Machine-learning estimates, not calculations

bixbyite In2O3, Re interstitial in the +4 charge state by surrogate r2SCAN -> activation energy for migration 1.84 eV